Estimates, from a fitted model

Columns: ML-estimated fundamental gap [eV]; ML-estimated Debye temperature [K]
Ca3B1.84C0.16N4: 3.81 504
AuPO4: 2.65 233
Ag2ZnGeSe4: 1.61 197
Tl3BSe2.25S0.75: 1.43 114
Sr9Ni3Mo3WO24: 2.29 419
Ag0.8Li0.2AlS2: 3.22 283
SiBiS3: 1.33 219
AgBiF4: 4.12 225
Rb2TiCu2S3.2O0.8: 2.21 257
Er(InSe2)3: 1.18 199
NaCe0.9Pd0.1S3: 1.77 245
NdV1.6P0.4BiO8: 2.76 355
BaIn2GeSe6: 2.11 191
MgSi: 0.88 515
Rb6Ta2CoTe2O15: 2.71 306
Ga2Pt2O7: 2.17 477
Al0.92Ga0.08As0.56Sb0.44: 1.60 335
RbPSeO6 (P212121): 4.78 327
NaH3C2S3: 3.50 245
ZnCu2GeO4: 1.80 333
Li3EuMnN3: 1.04 476
Bi0.7Sb1.3Te2S: 0.33 180
TiTe0.9Se4S0.1: 0.73 193
AlGaFe3P5: 0.24 577